## Al4Ga6Si3Te21 (space group P21, monoclinic)
ML-HSE results
estimated band gap: 1.53 eV

## amorphous Sn10Sb11Se74Te5
ML-r2SCAN+rVV10 results
remark: a learned potential made the glass
gravimetric density: 4.83 g/cm³